Surrogate-model predictions

Ba<sub>3</sub>SnO(100) (Pm-3m) with a LaZn(110) (Pm-3m) overlayer; surrogate r²SCAN+rVV10; interfacial work of separation 1.4 J/m^2
HfRu(111) (Pm-3m) with a V<sub>3</sub>B<sub>2</sub>(110) (P4/mbm) overlayer; surrogate r²SCAN+rVV10; interfacial work of separation 4.84 J/m^2
CaMg<sub>2</sub>Bi<sub>2</sub>(10-11) (P-3m1) with a Bi(01-12) (R-3m) overlayer; surrogate r²SCAN+rVV10 (remark: this method failed a lab check: work of separation); interfacial work of separation 0.48 J/m^2
Re(0001) (P6<sub>3</sub>/mmc) with an Ag<sub>2</sub>F(01-11) (P-3m1) overlayer; surrogate r²SCAN+rVV10; interfacial work of separation 2.35 J/m^2
Al<sub>2</sub>Ge<sub>2</sub>O<sub>7</sub>(11-1) (C2/c) with a Ta<sub>2</sub>GaC(0001) (P6<sub>3</sub>/mmc) overlayer; surrogate r²SCAN+rVV10 (remark: this method failed a lab check: work of separation); interfacial work of separation 1.88 J/m^2
Cu<sub>3</sub>Au(111) bonded to litharge-type SnO(001); surrogate r²SCAN+rVV10 (remark: this method failed a lab check: a work of adhesion's change between two substrates); interfacial work of separation 1.21 J/m^2
BeO(0001)A (P6<sub>3</sub>mc) with a ScB<sub>12</sub>(111) (Fm-3m) overlayer; surrogate r²SCAN+rVV10 (remark: this method failed a lab check: work of separation); interfacial work of separation 3.1 J/m^2
SrZrO<sub>3</sub>(010) (Pnma) with a CdS(100) (F-43m) overlayer; surrogate r²SCAN+rVV10; interfacial work of separation 1.1 J/m^2